P-6m2 MoP(10-10) on I-42d CuInS2(101) by ML-r2SCAN+rVV10 with HSE06 band edges (remark: this method failed a lab check) → E_F − E_v at the interface 0.94 eV
LaRhIn2 (space group Cmcm) by ML-DFT (r2SCAN) → ε_2 at 2 eV excluding the intraband (Drude) term 20.0